Surrogate-model predictions

zirconia(100) (P42/nmc)/ferric oxide (01-12) (R-3c) interface | ML-r²SCAN+rVV10 | W_sep: 1.9 J/m^2
Pm-3m RuAl(100) on P63/mmc Ti3Al(10-10) | ML-r²SCAN+rVV10 | W_sep: 6.4 J/m^2
ScPd3(111) (Pm-3m)/Zn2PN3(100) (Cmc21) interface | ML-r²SCAN+rVV10 (remark: this method failed a lab check: work of separation) | W_sep: 1.9 J/m^2
mercuric fluoride (111) (Fm-3m)/RbHoO2(10-14) (R-3m) interface | ML-r²SCAN+rVV10 | W_sep: 1.2 J/m^2
ceria(111) (Fm-3m)/ZnPdF6(0001) (R-3) interface | ML-r²SCAN+rVV10 | W_sep: 0.9 J/m^2
cobalt(0001) (P63/mmc)/barium triselenide (101) (P-421m) interface | ML-r²SCAN+rVV10 (remark: this method failed a lab check: work of separation) | W_sep: 1.8 J/m^2
scandium trialuminide (110) (Pm-3m)/potassium hexachloropalladate(IV) (110) (Fm-3m) interface | ML-r²SCAN+rVV10 (remark: this method failed a lab check: work of separation) | W_sep: 2 J/m^2
neodymium(0001) (P63/mmc)/IrGe4(0001) (P3121) interface | ML-r²SCAN+rVV10 | W_sep: 3.1 J/m^2
TiTc(100) (Pm-3m)/scandium antimonide (100) (Fm-3m) interface | ML-r²SCAN+rVV10 | W_sep: 2.8 J/m^2
Pm-3m YZn(100) on C2221 Y3TaO7(010) | ML-r²SCAN+rVV10 (remark: this method failed a lab check: work of separation) | W_sep: 1.5 J/m^2
scheelite-type hafnium germanate (112) covered by Pt3Sn(111) | ML-r²SCAN+rVV10 (remark: this method failed a lab check: a work of adhesion's change between two substrates) | W_sep: 1.3 J/m^2
thorium(100) (Fm-3m)/titanium nitride (100) (Fm-3m) interface | ML-r²SCAN+rVV10 | W_sep: 2 J/m^2